ML-r²SCAN shifted to the HSE06 gap predicts that rhombohedral LiO₂Sc (space group R3̄m) has an estimated absorption onset relative to the band gap of 0.739 eV.